Q: What does ML-DFT (r2SCAN) give for a neutral O vacancy in Gd5Pu2O12 in C2/m (O-rich)?
A: The change in net magnetic moment is 2.0 Bohr magnetons.

Task: estimate the ML-DFT (r2SCAN) result for a neutral V_Mn center in cubic manganese carbide (Mn2C) in Fd-3m (under manganese-rich conditions).
Answer: change in net magnetic moment 2.0 Bohr magnetons

Q: What does ML-DFT (r2SCAN) give for a neutral V_Sc center in cubic intermetallic ScPtFe4 in F-43m (under scandium-rich conditions)?
A: The change in net magnetic moment is 1.0 Bohr magnetons.

Task: estimate the ML-DFT (r2SCAN) result for a neutral V_Rh center in orthorhombic scandium rhodium carbide (Sc3RhC4) in Immm (under rhodium-rich conditions).
Answer: change in net magnetic moment 0.0 Bohr magnetons

Task: estimate the ML-r²SCAN+rVV10 result for a neutral V_O center in orthorhombic manganese oxide (Mn2O5) in Pnma (under oxygen-rich conditions).
Answer: change in net magnetic moment 1.9 Bohr magnetons

Q: What does ML-r²SCAN+rVV10 give for a neutral V_S center in monoclinic C8F8CdN6S2 in P21/c (under sulfur-rich conditions)?
A: The change in net magnetic moment is 0.0 Bohr magnetons.

Task: estimate the ML-r²SCAN+rVV10 result for a neutral V_Ga center in tetragonal Ga2SeS2 in I41md (under gallium-rich conditions).
Answer: change in net magnetic moment 1.0 Bohr magnetons

Task: estimate the ML-DFT (r2SCAN) result for a neutral V_Zn center in rhombohedral zinc selenide (Zn3Se2) in R32 (under zinc-rich conditions).
Answer: change in net magnetic moment 0.0 Bohr magnetons

Task: estimate the ML-DFT (r2SCAN) result for a neutral V_Ag center in cubic intermetallic Ti3Ag in Pm-3n (under silver-rich conditions).
Answer: change in net magnetic moment 0.0 Bohr magnetons

Task: estimate the ML-r²SCAN+rVV10 result for a neutral V_Zn center in tetragonal ZnCdGe2As4 in I-4 (under zinc-rich conditions).
Answer: change in net magnetic moment 0.0 Bohr magnetons

Q: What does ML-DFT (r2SCAN) give for a neutral Pd vacancy in HfV2Pd9 in I4/mmm (Pd-rich)?
A: The change in net magnetic moment is 0.2 Bohr magnetons.

Task: estimate the ML-DFT (r2SCAN) result for a neutral v_V center in tetragonal intermetallic MnV12Ag3 in P4/mmm (under vanadium-rich conditions).
Answer: change in net magnetic moment 2.0 Bohr magnetons

Task: estimate the ML-DFT (r2SCAN) result for a neutral V_Ir center in rhombohedral intermetallic LaGa7Sn2Ir in R-3m (under iridium-rich conditions).
Answer: change in net magnetic moment 0.0 Bohr magnetons

Task: estimate the ML-DFT (r2SCAN) result for a neutral O vacancy in Ba7Ta8O24 in P-3m1 (O-rich).
Answer: change in net magnetic moment 0.0 Bohr magnetons

Q: What does ML-DFT (r2SCAN) give for a neutral V_Y center in orthorhombic intermetallic YCo2In in Pmma (under yttrium-rich conditions)?
A: The change in net magnetic moment is 0.9 Bohr magnetons.

Task: estimate the ML-DFT (r2SCAN) result for a neutral V_O center in rhombohedral yttrium gallium oxide (Y3GaO6) in R-3 (under oxygen-rich conditions).
Answer: change in net magnetic moment 0.0 Bohr magnetons

Q: What does ML-r²SCAN+rVV10 give for a neutral V_Bi center in tetragonal Bi2OSe2 in P4/nmm (under bismuth-rich conditions)?
A: The change in net magnetic moment is 0.7 Bohr magnetons.

Task: estimate the ML-DFT (r2SCAN) result for a neutral Li vacancy in LiBC2O6 in I-42d (Li-rich).
Answer: change in net magnetic moment 1.0 Bohr magnetons

Q: What does ML-DFT (r2SCAN) give for a neutral V_Sc center in orthorhombic magnesium scandium zirconium oxide (MgScZr2O4) in Imma (under scandium-rich conditions)?
A: The change in net magnetic moment is 0.0 Bohr magnetons.

Q: What does ML-DFT (r2SCAN) give for a neutral V_Ti center in rhombohedral magnesium titanium cadmium bromide (Mg5Ti2Cd5Br12) in R-3m (under titanium-rich conditions)?
A: The change in net magnetic moment is 1.6 Bohr magnetons.

Task: estimate the ML-DFT (r2SCAN) result for a neutral V_Sc center in cubic holmium scandium carbide (Ho3ScC) in Pm-3m (under scandium-rich conditions) (remark: 4f moments left out).
Answer: change in net magnetic moment 1.0 Bohr magnetons

Task: estimate the ML-DFT (r2SCAN) result for a neutral Hf vacancy in Hf5RuZn4 in P4/mmm (Hf-rich).
Answer: change in net magnetic moment 0.0 Bohr magnetons

Q: What does ML-DFT (r2SCAN) give for a neutral V_Ta center in orthorhombic Ta3B3N in Cmcm (under tantalum-rich conditions)?
A: The change in net magnetic moment is 0.0 Bohr magnetons.

Q: What does ML-DFT (r2SCAN) give for a neutral V_Pb center in cubic intermetallic YPb3 in Pm-3m (under lead-rich conditions)?
A: The change in net magnetic moment is 0.0 Bohr magnetons.